Surrogate-model predictions

According to ML-estimated r2SCAN+rVV10, Fm-3m PrH2 (110) on a Fm-3m PaAs (100) substrate has a work of separation of 1.5 J/m².
At the ML-estimated r2SCAN+rVV10 level, Cmcm Ca3VN3 (100) on a R-3 MgPdF6 (01-12) substrate shows a work of separation of 4.9 J/m².
At the ML-estimated r2SCAN+rVV10 level, Pm-3m Ba3SnO (111) on a P-6m2 ZrTe (10-10) substrate shows a work of separation of 1.2 J/m².
According to ML-estimated r2SCAN+rVV10, Fm-3m CaF2 (110) on a Cc Ga2Se3 (010) substrate has a work of separation of 0.8 J/m².